ML estimates for real and hypothetical materials (not first-principles results).

Within ML-r2SCAN, Ca3Cr on amorphous Al2O3 (remark: a learned potential made the glass) is found to have a unrelaxed work of separation of 2.90 J/m².